Estimated by a model fitted to DFT

With surrogate HSE06, we obtain for an extra Cu atom between lattice sites as a nearest neighbour of one Cu atom in an interstitial position in monoclinic HfO2 an energy lowering upon pairing, Cu_i(+1) + Cu_i(+1) → Cu_i–Cu_i(+2) of 0.14 eV.